Surrogate-model predictions

| crystal | symmetry | case | method | remark | result |
|---|---|---|---|---|---|
| corundum (Al2O3) | - | lutetium-nitrogen pair (Lu(Al)–N(O)) | ML-predicted HSE06 hybrid DFT | shallow levels aren't counted | (+3/+4) level's depth below the conduction band minimum 7.69 eV |
| monoclinic HfO2 | P21/c, No. 14 | arsenic-indium pair (As(Hf)–In(Hf)) | ML-HSE06 hybrid DFT | shallow levels aren't counted | (−4/−2) level's depth below the conduction band minimum 0.65 eV |
| diamond (C) | - | beryllium-chromium pair (Be(C)–Cr(i)) | ML-estimated HSE06 hybrid DFT | shallow levels aren't counted | (−1/0) level's depth below the conduction band minimum 1.68 eV |
| beta-Si3N4 | P63/m | Ag on Si's site next to Sn on Si's site | ML-HSE06 hybrid DFT | shallow levels aren't counted | (−2/−1) level's depth below the conduction band minimum 3.55 eV |